Estimates from a network trained on simulations for possibly hypothetical materials (not first-principles results).

Crystal  Symmetry  Theory  Specific surface energy [J/m2]
BaSr2Sb2Si4O14(100) surface  C2  ML-r²SCAN+U  0.8